Estimates for ideal, clean interfaces

{"compound": "P63/m Nb3S4(10-10) on Pnma SrSnO3(001)", "method": "estimated r2SCAN+rVV10", "remark": "this method failed a lab check: work of separation", "work of interfacial separation [J/m^2]": 1.65}
{"compound": "Pnma TlF₃(010) on a P3₁21 Te(101̄0) substrate", "method": "estimated r2SCAN+rVV10", "work of interfacial separation [J/m^2]": 0.58}
{"compound": "Fm-3m Co(100) on Pmc21 AlInN2(100) [wurtzite (11-20)]", "method": "estimated r2SCAN+rVV10", "remark": "this method failed a lab check: work of separation", "work of interfacial separation [J/m^2]": 2.35}
{"compound": "Fm3̄m ThP(100) on a P6₃mc InN(101̄0) substrate", "method": "estimated r2SCAN+rVV10", "remark": "this method failed a lab check: work of separation", "work of interfacial separation [J/m^2]": 1.68}
{"compound": "Pnma Nb₂C(100) on a P6₃/mmc Mg(101̄0) substrate", "method": "estimated r2SCAN+rVV10", "work of interfacial separation [J/m^2]": 2.77}
{"compound": "Pnma MoO₃(100) on a R3̄m RbHoS₂(112̄0) substrate", "method": "estimated r2SCAN+rVV10", "work of interfacial separation [J/m^2]": 0.51}
{"compound": "Fd3̄m ScNi₂(100) on a Pm3̄m YbIn(100) substrate", "method": "estimated r2SCAN+rVV10", "work of interfacial separation [J/m^2]": 2.72}
{"compound": "P2₁2₁2₁ KAs(010) on a Cmc2₁ Ag₂GeS₃(010) substrate", "method": "estimated r2SCAN+rVV10", "work of interfacial separation [J/m^2]": 0.58}
{"compound": "P3̄1m Ta₂N(0001) on a P6₃/mmc Re(0001) substrate", "method": "estimated r2SCAN+rVV10", "work of interfacial separation [J/m^2]": 6.04}
{"compound": "C2/m CuAl(11-2) on C2/m Sr2Ru3O10(100)", "method": "estimated r2SCAN+rVV10", "work of interfacial separation [J/m^2]": 2.95}
{"compound": "Pnnm RuAs₂(001) on a P6̄2m SrAs(101̄0) substrate", "method": "estimated r2SCAN+rVV10", "work of interfacial separation [J/m^2]": 1.71}
{"compound": "Pm3̄m ScPt₃(100) on a P6/mmm SrPd₅(0001) substrate", "method": "estimated r2SCAN+rVV10", "work of interfacial separation [J/m^2]": 4.03}
{"compound": "P6/mmm FeSn(10-10) on Fd-3m LaRu2(111)", "method": "estimated r2SCAN+rVV10", "work of interfacial separation [J/m^2]": 2.57}
{"compound": "P6̄m2 MoP(101̄1) on a Cmc2₁ Mg₂PN₃(100) substrate", "method": "estimated r2SCAN+rVV10", "remark": "this method failed a lab check: work of separation", "work of interfacial separation [J/m^2]": 1.23}
{"compound": "P6/mmm ThNi₂(101̄1) on a Pm3̄m MgPd(110) substrate", "method": "estimated r2SCAN+rVV10", "work of interfacial separation [J/m^2]": 2.4}
{"compound": "R3̄m Bi(0001) on a F4̄3m ZnS(111)B substrate", "method": "estimated r2SCAN+rVV10", "remark": "this method failed a lab check: work of separation", "work of interfacial separation [J/m^2]": 0.47}
{"compound": "Fm3̄m ThN(111) on a P4₂/mnm TaO₂(100) substrate", "method": "estimated r2SCAN+rVV10", "work of interfacial separation [J/m^2]": 2.59}
{"compound": "Im-3m Nb(110) on Pbcn AlTaO4(010)", "method": "estimated r2SCAN+rVV10", "remark": "this method failed a lab check: work of separation", "work of interfacial separation [J/m^2]": 2.03}
{"compound": "P4₂/mnm RuO₂(100) on a R3c BiAlO₃(112̄0) substrate", "method": "estimated r2SCAN+rVV10", "remark": "this method failed a lab check: work of separation", "work of interfacial separation [J/m^2]": 2.63}
{"compound": "Pm3̄m TmAu(100) on a P6/mmm BaAg₅(112̄1) substrate", "method": "estimated r2SCAN+rVV10", "work of interfacial separation [J/m^2]": 2.16}
{"compound": "P6/mmm BaAg5(0001) on Cmcm SrSn(001)", "method": "estimated r2SCAN+rVV10", "work of interfacial separation [J/m^2]": 1.27}
{"compound": "F-43m BAs(110) on P4mm BaTiO3(210)", "method": "estimated r2SCAN+rVV10", "work of interfacial separation [J/m^2]": 0.94}
{"compound": "P6₃/mmc V₂AlC(0001) on a P6₃/mmc NbSe₂(0001) substrate", "method": "estimated r2SCAN+rVV10", "work of interfacial separation [J/m^2]": 2.79}
{"compound": "Fm-3m Ac(111) on C2/c Ta6S(10-1)", "method": "estimated r2SCAN+rVV10", "work of interfacial separation [J/m^2]": 2.46}
{"compound": "P6₃/mmc Re(101̄0) on a C2/m Nb₆C₅(021) substrate", "method": "estimated r2SCAN+rVV10", "work of interfacial separation [J/m^2]": 5.09}
{"compound": "Pnnm Pd₂B(010) on a P3̄m1 ZrSe₂(0001) substrate", "method": "estimated r2SCAN+rVV10", "remark": "this method failed a lab check: work of separation", "work of interfacial separation [J/m^2]": 0.96}
{"compound": "R-3m Sb(0001) on Fm-3m HoTe(100)", "method": "estimated r2SCAN+rVV10", "work of interfacial separation [J/m^2]": 0.63}
{"compound": "Pm3̄m ScAl₃(110) on a P6₃/mmc InGaO₃(112̄0) substrate", "method": "estimated r2SCAN+rVV10", "remark": "this method failed a lab check: work of separation", "work of interfacial separation [J/m^2]": 2.67}
{"compound": "Pm3̄m AuZn(110) on a Pnma Ru₄Si₃(001) substrate", "method": "estimated r2SCAN+rVV10", "work of interfacial separation [J/m^2]": 2.87}
{"compound": "Pa3̄ CuS₂(100) on a Pm3̄m PbTiO₃(100) substrate", "method": "estimated r2SCAN+rVV10", "remark": "this method failed a lab check: work of separation", "work of interfacial separation [J/m^2]": 0.82}
{"compound": "Fd-3m YPt2(111) on P-3m1 MgAl2C2(0001)", "method": "estimated r2SCAN+rVV10", "remark": "this method failed a lab check: work of separation", "work of interfacial separation [J/m^2]": 2.56}
{"compound": "Fm3̄m NbN(100) on an I4̄2m Cu₂CdSiTe₄(103) substrate", "method": "estimated r2SCAN+rVV10", "remark": "this method failed a lab check: work of separation", "work of interfacial separation [J/m^2]": 1.02}